Properties predicted by machine learning for materials that may not exist:

| Compound | Symmetry | Functional | Result |
|---|---|---|---|
| cubic Mo₆GeSi | Pm3̄, #200 | ML-HSE | predicted bandgap 0.00 eV |
| Ba3V2O8 | P-1 | ML-HSE | electronic dielectric constant 3.35 |